Machine-learning estimates, not calculations

TiN(001) on PbO(001) (litharge structure) was studied in estimated r²SCAN+rVV10 (remark: this method failed a lab check: a work of adhesion's change between two substrates), where its work of separation (WoS) equals 0.5 J/m². Ce(001) on top of Ti-terminated tetragonal perovskite-structured PbTiO₃(100) was studied in estimated r²SCAN+rVV10 (remark: this method failed a lab check: a work of adhesion's change between two substrates), where its work of separation (WoS) equals 2.6 J/m². Within estimated r²SCAN+rVV10, YAg(100)/Al(100) is found to have a work of interfacial separation of 2.5 J/m². Within estimated r²SCAN+rVV10, Ni₂B(110)/Cr(111) is found to have a work of interfacial separation of 5.6 J/m². I4/mcm Nb5Si3(100) on P-62m TaN(10-10) was studied in estimated r²SCAN+rVV10, where its work of interfacial separation equals 4.2 J/m². Fm-3m ThGe(100) on P4/nmm BaHI(001) was studied in estimated r²SCAN+rVV10 (remark: this method failed a lab check: work of separation), where its work of interfacial separation equals 0.3 J/m². Within estimated r²SCAN+rVV10, GaO₂H(100)/AgInSe₂(110) is found to have a work of interfacial separation of 0.5 J/m². AuSn(0001)/FeNi₃(111) was studied in estimated r²SCAN+rVV10, where its work of interfacial separation equals 2.8 J/m². ZrSi₂(021)/Pt₂Si(100) was studied in estimated r²SCAN+rVV10, where its work of interfacial separation equals 3 J/m². Pt₂Te₃(0001)/NbGe₂(10-11) was studied in estimated r²SCAN+rVV10, where its work of interfacial separation equals 1 J/m². Li₂S(110)/hexagonal BN(0001) was studied in estimated r²SCAN+rVV10, where its work of interfacial separation equals 0.2 J/m². LaRu₂(100)/TmMg(110) was studied in estimated r²SCAN+rVV10, where its work of interfacial separation equals 3.1 J/m². SrSn₂As₂(0001)/Be(0001) was studied in estimated r²SCAN+rVV10, where its work of interfacial separation equals 0.8 J/m². LaYO₃(100)/cubic CuI(110) was studied in estimated r²SCAN+rVV10, where its work of interfacial separation equals 1 J/m². Within estimated r²SCAN+rVV10, Pt₂Te₃(0001)/Ti₅Si₄(100) is found to have a work of interfacial separation of 1.7 J/m². Within estimated r²SCAN+rVV10, monoclinic Ga₂O₃(100)/V₂MoO₈(010) is found to have a work of interfacial separation of 1 J/m².